interface of GaAs with Zn0.1875Mg0.8125S0.5625Se0.4375 grown on MgS0.875Se0.125(001) / ML-HSE06 with spin–orbit coupling (remark: this method failed a lab check) / electron barrier from GaAs into Zn0.1875Mg0.8125S0.5625Se0.4375 0.40 eV
non-crystalline Si–Sc–Ti–Sr–O (18.8 at.% Si, 13.4 at.% Sc, 2.2 at.% Ti, 1.8 at.% Sr and 63.8 at.% O) / ML-HSE06 (remark: a learned potential made the glass) / estimated bandgap with tail states 4.97 eV
Bi3W4La4Sb5 [P4/mmm] / ML-r2SCAN / intraband plasma frequency 3.09 eV
SnAlAu6(401) surface [C2/m] / ML-r2SCAN / surface energy σ 0.67 J/m2
TiCr3Mg2Se8 [R-3m], at 300 K / ML-r2SCAN / κ_lat without phonon-isotope scattering 7.5 W/(m·K)
BiAl2Sr5(111) surface [I4/mcm] / ML-r2SCAN / surface energy σ 0.55 J/m2
Ba2CaUO6 [P21/c] / ML-r2SCAN (remark: without LO-TO splitting) / highest phonon wavenumber at q = 0 (without LO–TO splitting) 738 cm^-1
Ru3Al on amorphous HfO2 with 7 O/nm² between them / ML-r2SCAN (remark: a learned potential made the glass) / unrelaxed work of separation 2.89 J/m2